Estimates from a network trained on simulations for materials that may not exist (not simulated directly)

Within ML-r2SCANh, Na2USiO6 (I41/acd) is found to have an electronic permittivity of 2.96. n = 3 Ruddlesden–Popper Sr4Ti3O10 was studied in ML-HSE06, where its electronic permittivity equals 4.71. Within ML-r²SCAN, BiCdO3 (R3) is found to have an electronic permittivity of 6.14. Within ML-r2SCAN and r2SCAN+rVV10, CdSeS3 (Pnma) is found to have an electronic permittivity of 6.87. Within ML-HSE06, C7H8OS2 (Pca21) is found to have an electronic permittivity of 3.00. KBiO4 (I41/a) was studied in ML-PBEsol+U, where its electronic permittivity equals 3.49. barium iron niobate (P21/c) was studied in ML-r²SCAN, where its electronic permittivity by r2SCAN equals 5.63. Ti6IrNbO16 (C2) was studied in ML-HSE06, where its electronic permittivity equals 6.39. Within ML-r²SCAN, lanthanum aluminate (Immm) is found to have an electronic permittivity of 4.39. Within ML-HSE06, SrCa4Cd4N6 (Pm) is found to have an electronic permittivity of 6.56. Cs2Mn3Se4S (Pbcm) was studied in ML-HSE06, where its electronic permittivity equals 5.11. Y17CrZr6O36 (P1) was studied in ML-HSE06, where its electronic permittivity equals 4.25.